Within ML-r²SCAN, Hf4Al2Zn2Ag5Au5 [Pm] is found to have a lowest plasmon frequency of 12.5 eV.
Within ML-r²SCAN, PdRu2Sb [Fm-3m] is found to have a lowest plasmon frequency of 18.7 eV.
ZrNiBC [P4/nmm] was studied in ML-r²SCAN, where its lowest plasmon frequency equals 18.0 eV.
Within ML-r²SCAN+rVV10, TiPdCu2 [Pmmn] is found to have a lowest plasmon frequency of 12.0 eV.